Machine-learning estimates, not calculations

Within surrogate r2SCAN+rVV10, TiRu(100) (Pm$\bar{3}$m) on a TiB(001) (Pnma) substrate is found to have a W$_{sep}$ of 6.25 J/m2. V$_3$B$_4$(001) (Immm) on a C(111) (Fd$\bar{3}$m) substrate was studied in surrogate r2SCAN+rVV10 (remark: this method failed a lab check: work of separation), where its W$_{sep}$ equals 6.08 J/m2. WB(001) (I4$_1$/amd) on an AuSn$_4$(110) (Ccce) substrate was studied in surrogate r2SCAN+rVV10, where its W$_{sep}$ equals 1.89 J/m2. P-3m1 PdTe2(0001) on Pbcm PbO(100) was studied in surrogate r2SCAN+rVV10 (remark: this method failed a lab check: work of separation), where its W$_{sep}$ equals 0.36 J/m2. Within surrogate r2SCAN+rVV10, the CuAu(101)–Al$_2$O$_3$(0001) (corundum type) interface (remark: this method failed a lab check: a work of adhesion's change between two substrates) is found to have a W$_{sep}$ of 1.19 J/m2. Cmcm LaRh(111) on I4/mmm Gd2BiO2(001) was studied in surrogate r2SCAN+rVV10, where its W$_{sep}$ equals 2.12 J/m2. P63/mmc MnBi(10-10) on P63cm YInO3(10-10) was studied in surrogate r2SCAN+rVV10 (remark: this method failed a lab check: work of separation), where its W$_{sep}$ equals 0.86 J/m2. Within surrogate r2SCAN+rVV10, cubic InSb(100) grown on cubic K2PtCl6(100) is found to have a W$_{sep}$ of 0.41 J/m2. Within surrogate r2SCAN+rVV10, the Ga(010)–zircon-type YVO$_4$(110) interface (remark: this method failed a lab check: a work of adhesion's change between two substrates) is found to have a W$_{sep}$ of 0.61 J/m2. Within surrogate r2SCAN+rVV10, Ag(111) (Fm$\bar{3}$m) on a Mo$_2$GaC(0001) (P6$_3$/mmc) substrate is found to have a W$_{sep}$ of 3.23 J/m2. PtP$_2$(110) (Pa$\bar{3}$) on a PrScO$_3$(100) (Pnma) substrate was studied in surrogate r2SCAN+rVV10, where its W$_{sep}$ equals 1.48 J/m2. Co$_2$Si(101) (Pnma) on an YSF(0001) (P6$_3$/mmc) substrate was studied in surrogate r2SCAN+rVV10 (remark: this method failed a lab check: work of separation), where its W$_{sep}$ equals 0.94 J/m2. CaTiO$_3$(001) (Pnma) on a Sr$_2$B$_2$O$_5$(001) (P2$_1$/c) substrate was studied in surrogate r2SCAN+rVV10, where its W$_{sep}$ equals 1.14 J/m2. Ti$_2$C(100) (Fd$\bar{3}$m) on a Cs$_2$P$_3$(111) (Fmmm) substrate was studied in surrogate r2SCAN+rVV10 (remark: this method failed a lab check: work of separation), where its W$_{sep}$ equals 2.01 J/m2. Within surrogate r2SCAN+rVV10, R-3m RbYS2(0001) on R-3m BaTiF6(11-20) is found to have a W$_{sep}$ of 0.26 J/m2. ZrS(001) (P4/nmm) on a ZnF$_2$(100) (P4$_2$/mnm) substrate was studied in surrogate r2SCAN+rVV10 (remark: this method failed a lab check: work of separation), where its W$_{sep}$ equals 0.89 J/m2.